According to ML-r²SCAN, TiCoCu in I4mm has a Young's modulus of 178 GPa.
According to ML-r²SCAN+rVV10, HfTi2Se6 in P-31m has a Young's modulus of 61 GPa.